Ag2NaYb4(100) [#71] was studied in ML-RPBE, where its adsorption energy of N by RPBE equals -1.50 eV.